Estimates for ideal, clean interfaces

Formula	Method	Remark	Result
hexagonal Pt2Ge(10-10)/orthorhombic SrSn(010) stack	ML-r²SCAN+rVV10	-	interface separation energy 2.06 J m-2
cubic GaSb(100)/cubic BaSnO3(100) stack	ML-r²SCAN+rVV10	-	interface separation energy 1.55 J m-2
Cu(111) on BeO(11−20) (wurtzite structure)	ML-r²SCAN+rVV10	this method failed a lab check: a work of adhesion's change between two substrates	work of interfacial separation per unit area 0.72 J m-2
cubic Ir(100)/hexagonal Zr5Al3C(10-10) stack	ML-r²SCAN+rVV10	-	interface separation energy 6.15 J m-2
hexagonal Zr(10-11)/fcc Al(110) stack	ML-r²SCAN+rVV10	-	interface separation energy 3.24 J m-2
MAX-phase Ti2AlN(10-10)/hexagonal LaBr3(11-20) stack	ML-r²SCAN+rVV10	this method failed a lab check: work of separation	interface separation energy 0.52 J m-2
tetragonal ZrS(001)/A15 Nb3Te(100) stack	ML-r²SCAN+rVV10	-	interface separation energy 2.15 J m-2
LaGaO3(100)–Zn(0001) interface	ML-r²SCAN+rVV10	this method failed a lab check: a work of adhesion's change between two substrates	work of interfacial separation per unit area 0.82 J m-2
orthorhombic IrGe(001)/rocksaline MgMoN2(10-10) stack	ML-r²SCAN+rVV10	this method failed a lab check: work of separation	interface separation energy 1.98 J m-2
tetragonal CoGa3(111)/rhombohedral Bi(01-15) stack	ML-r²SCAN+rVV10	-	interface separation energy 1.18 J m-2
Pm-3m PrB6(111) on Cm ScAl3N4(010) [wurtzite (11-20)]	ML-r²SCAN+rVV10	this method failed a lab check: work of separation	interface separation energy 1.65 J m-2
P42/mnm CoGa3(100) on C2 Ni5Ge3(100)	ML-r²SCAN+rVV10	-	interface separation energy 3.36 J m-2
cubic Cu3Au(111)/hexagonal WB2(0001) stack	ML-r²SCAN+rVV10	-	interface separation energy 4.01 J m-2
corundum-type Ga2O3(11−20)–Zn(0001) interface	ML-r²SCAN+rVV10	this method failed a lab check: a work of adhesion's change between two substrates	work of interfacial separation per unit area 0.67 J m-2
tetragonal Sn(100)/orthorhombic TiSi(110) stack	ML-r²SCAN+rVV10	-	interface separation energy 1.71 J m-2
Fd-3m LiZn(110) on P42/mnm GeO2(110)	ML-r²SCAN+rVV10	this method failed a lab check: work of separation	interface separation energy 1.96 J m-2